formula  symmetry  case  functional  Em [eV]
tetragonal Zn2OSe  I-42d  O vacancy (Vac(O)) diffusion, ion charge: -2, path: the easiest  ML-r2SCAN on a learned potential's paths  1.66